Machine-learning estimates, not calculations

When the Li_i defect next to the Te-on-Si substitution in 4H-SiC is calculated with estimated HSE06, the complex binding energy for total charge -1 is 1 eV.
We ran ML-HSE06 on the Lu_Hf-Na_Hf pair in monoclinic HfO2 (remark: shallow levels aren't counted) and found that its charge transition level (-1/-2) below the conduction band minimum is 4.48 eV.